{"formula": "BaCu3Hg4F16", "sg": "P-1", "xc": "ML-r2SCAN+U", "energy offset of the next same-spin conduction band [eV]": 0.33}
{"formula": "C10H6Cl6CrN2", "sg": "P-4b2", "xc": "ML-r2SCAN+rVV10", "energy offset of the next same-spin conduction band [eV]": 0.01}
{"formula": "Ni6Ag3Mo2As2O20", "sg": "P4mm", "xc": "ML-r2SCAN+U", "energy offset of the next same-spin conduction band [eV]": 0.08}
{"formula": "Os2Si2TeSe", "sg": "P-1, no. 2", "xc": "ML-r2SCAN", "energy offset of the next same-spin conduction band [eV]": 0.21}
{"formula": "ZrVO4 (zirconium vanadium oxide)", "sg": "I41/a, no. 88", "xc": "ML-r2SCAN+U", "energy offset of the next same-spin conduction band [eV]": 0.11}
{"formula": "PuAsO4", "sg": "P21/c, no. 14", "xc": "ML-r2SCAN", "energy offset of the next same-spin conduction band [eV]": 0.01}
{"formula": "TlNpBr6 (thallium neptunium bromide)", "sg": "R-3, no. 148", "xc": "ML-r2SCAN+rVV10", "energy offset of the next same-spin conduction band [eV]": 0.05}
{"formula": "GdTl3SiBr3F6", "sg": "C2", "xc": "ML-r2SCAN+rVV10", "energy offset of the next same-spin conduction band [eV]": 0.33}
{"formula": "Rb4NpPbF12 (rubidium neptunium lead fluoride)", "sg": "I4/m, no. 87", "xc": "ML-r2SCAN", "energy offset of the next same-spin conduction band [eV]": 0.04}
{"formula": "Mo2K3O6F3", "sg": "P63/mmc, no. 194", "xc": "ML-r2SCAN", "energy offset of the next same-spin conduction band [eV]": 0.01}
{"formula": "Ca3V2Bi4F28 (calcium vanadium bismuth fluoride)", "sg": "P-3, no. 147", "xc": "ML-r2SCAN+rVV10", "energy offset of the next same-spin conduction band [eV]": 0.02}
{"formula": "MnRb2TeO6", "sg": "P-31c, no. 163", "xc": "ML-r2SCAN+U+rVV10", "energy offset of the next same-spin conduction band [eV]": 0.00}
{"formula": "SrLaPuO6 (strontium lanthanum plutonium oxide)", "sg": "P-31c, no. 163", "xc": "ML-r2SCAN", "energy offset of the next same-spin conduction band [eV]": 0.00}
{"formula": "Cu2BiFe3P6O24", "sg": "R3, no. 146", "xc": "ML-r2SCAN+U", "energy offset of the next same-spin conduction band [eV]": 0.11}
{"formula": "Al2VO8P", "sg": "C2, no. 5", "xc": "ML-r2SCAN", "energy offset of the next same-spin conduction band [eV]": 0.02}
{"formula": "Na2La2NiS6 (sodium lanthanum nickel sulfide)", "sg": "C2/m, no. 12", "xc": "ML-r2SCAN+rVV10", "energy offset of the next same-spin conduction band [eV]": 0.18}
{"formula": "KNaPuO3 (potassium sodium plutonium oxide)", "sg": "P21/m, no. 11", "xc": "ML-r2SCAN", "energy offset of the next same-spin conduction band [eV]": 0.03}
{"formula": "CuSO3", "sg": "Pnma, no. 62", "xc": "ML-r2SCAN", "energy offset of the next same-spin conduction band [eV]": 0.01}
{"formula": "MoCeO4Br", "sg": "Pc, no. 7", "xc": "ML-r2SCAN+U", "energy offset of the next same-spin conduction band [eV]": 0.01}
{"formula": "Ca3PuO6 (calcium plutonium oxide)", "sg": "P21/c, no. 14", "xc": "ML-r2SCAN", "energy offset of the next same-spin conduction band [eV]": 0.00}
{"formula": "CaNiB14 (calcium nickel boride)", "sg": "P-1, no. 2", "xc": "ML-r2SCAN", "energy offset of the next same-spin conduction band [eV]": 0.46}
{"formula": "ZnPuO6 (zinc plutonium oxide)", "sg": "C2, no. 5", "xc": "ML-r2SCAN+rVV10", "energy offset of the next same-spin conduction band [eV]": 0.07}
{"formula": "SrMn3ZnF13", "sg": "P21/m", "xc": "ML-r2SCAN+U", "energy offset of the next same-spin conduction band [eV]": 0.02}
{"formula": "Ca2MnVS6 (calcium manganese vanadium sulfide)", "sg": "P21/m, no. 11", "xc": "ML-r2SCAN+U", "energy offset of the next same-spin conduction band [eV]": 0.06}
{"formula": "AlNiTeO6", "sg": "P42nm, no. 102", "xc": "ML-r2SCAN+U", "energy offset of the next same-spin conduction band [eV]": 0.01}
{"formula": "Li3Fe3Bi2O11", "sg": "P-3m1", "xc": "ML-r2SCAN+U", "energy offset of the next same-spin conduction band [eV]": 0.87}
{"formula": "In2CeMoO8 (indium cerium molybdenum oxide)", "sg": "Cmmm, no. 65", "xc": "ML-r2SCAN+U", "energy offset of the next same-spin conduction band [eV]": 0.12}
{"formula": "TiVO4 (titanium vanadium oxide)", "sg": "I41md, no. 109", "xc": "ML-r2SCAN+U", "energy offset of the next same-spin conduction band [eV]": 0.01}
{"formula": "UCl2F5", "sg": "P-1, no. 2", "xc": "ML-r2SCAN+rVV10", "energy offset of the next same-spin conduction band [eV]": 0.06}
{"formula": "BaMg2V2O8 (barium magnesium vanadium oxide)", "sg": "R-3, no. 148", "xc": "ML-r2SCAN", "energy offset of the next same-spin conduction band [eV]": 0.02}
{"formula": "ZrCoSbO6", "sg": "P42nm, no. 102", "xc": "ML-r2SCAN+U", "energy offset of the next same-spin conduction band [eV]": 0.01}
{"formula": "MnFeCl4 (manganese iron chloride)", "sg": "C2/m, no. 12", "xc": "ML-r2SCAN+U+rVV10", "energy offset of the next same-spin conduction band [eV]": 0.33}